Source of all values: a machine-learned model estimating the named method's output, not calculations or measurements. Some random noise has been added.

[ML-r2SCAN+rVV10] The relaxed work of adhesion for the Pt(001)-on-monoclinic tungsten trioxide-type WO3(001) interface carrying Si at 0.62 monolayer coverage (remark: this method failed a lab check: a work of adhesion's change between two substrates) is 1.4 J/m^2.
For the work of separation after relaxation for the TiN(001)/CrB-type VB(111) interface with 7.6 P atoms per square nanometre (remark: not checked against measurements), the ML-r2SCAN value is 0.5 J/m^2.
Based on ML-r2SCAN, the interfacial dopant segregation energy for the NiSi/Ge(100) interface with Ru at an interstitial site (remark: an idealized interface) is estimated at -2.63 eV.
The ML-r2SCAN data give the relaxed separation work for the Cr(110)/B-type pentoxide-type Ta2O5(111) junction incorporating 9.0e14 O atoms per square centimetre (remark: not checked against measurements) as 0.53 J/m^2.
The ML-HSE06 number for the pairing energy for neutral pair from neutral constituents (isolated defects minus complex) of Co on Ge's site next to N on Si's site in zinc-blende SiGe (F-43m, an ordered alloy) is 1.8 eV.
